ML estimates for real and hypothetical materials (not simulated directly)

| compound | space group | case | method | remark | result |
|---|---|---|---|---|---|
| Ag2ZnGa2S5 | Cm | Ga on Zn's site | ML-r²SCAN with HSE06 band edges | further charges may be stable | transition level below conduction band (+1/0) 0.0 eV |
| a-Nb21Bi9.1Ti1.3O68.7 | - | - | ML-r²SCAN with HSE06's shift | a learned potential made the glass; this method failed a lab check | refractive index at 633 nm 2.25 |